1. Cu2ScGaS4 (112) surface (No. 82): ML-r2SCAN surface formation energy 0.6 J m-2
2. Cs7KCa8H24 (No. 54): ML-r2SCAN hole effective mass mh* 3 m_0
3. KRb2ScAt4I2 (No. 225): ML-r2SCAN+rVV10 effective mass of electrons 3 m_0
4. Sc3GaF8 (No. 139): ML-r2SCAN+U estimated E_gap 0.6 eV